A fitted model's guesses for possibly hypothetical materials (not first-principles results).

We ran ML-HSE on F on O's site in BaSnO3 (Pm-3m) (remark: further charges may be stable) and found that its donor ionization energy (+/0) is 0.0 eV.

When yttrium-site zirconium in Y$_2$Se$_3$ (Ia$\bar{3}$, no. 206) is calculated with ML-r²SCAN with HSE06 band edges (remark: further charges may be stable), the donor ionization energy (+/0) is 0.5 eV.

When oxygen-site fluorine in Lu$_3$AlO$_6$ (Cmc2$_1$, no. 36) is calculated with ML-HSE (remark: further charges may be stable), the donor ionization energy (+/0) is 0.5 eV.

We ran ML-HSE on a hydrogen interstitial defect in Li$_2$ZnGeTe$_2$Se$_2$ (C2, no. 5) (remark: further charges may be stable) and found that its donor ionization energy (+/0) is 0.7 eV.

We ran ML-HSE on the Zr_Tm defect in B₃O₆Tm (Ibam, No. 72) (remark: further charges may be stable; 4f levels left out) and found that its donor ionization energy (+/0) is 2.6 eV.

When a bismuth monovacancy in Ca$_2$BiAsO$_6$ (Cmc2$_1$, no. 36) is calculated with ML-HSE (remark: further charges may be stable), the donor ionization energy (+/0) is 3.6 eV.

When oxygen on the barium site in Ba$_3$CaPa$_2$O$_9$ (P$\bar{3}$m1, no. 164) is calculated with ML-r²SCAN with HSE06 band edges (remark: further charges may be stable), the donor ionization energy (+/0) is 3.9 eV.

When beryllium-site copper in Be$_2$Sn$_2$As$_3$P (C2, no. 5) is calculated with ML-HSE (remark: further charges may be stable), the donor ionization energy (+/0) is 1.4 eV.